Machine-learning estimates, not calculations

[ML-estimated HSE06] monoclinic gallium oxide, O self-interstitial neighboring a Cu interstitial (remark: shallow levels aren't counted): acceptor ionization energy (0/−1) = 2.83 eV
[ML-predicted r²SCAN] SiO2 [P3221], Zr migration by the interstitial mechanism, α-quartz, charge +1: migration barrier = 0.63 eV
[ML-predicted HSE06] anatase titanium dioxide, Ti-vacancy-assisted migration of Ti-site Ca, q = -6: migration barrier = 2.3 eV
[surrogate HSE06] monoclinic hafnium oxide [No. 14], Ti replacing Hf neighboring P replacing Hf (remark: shallow levels aren't counted): (+1/0) donor level above the valence band = 3.58 eV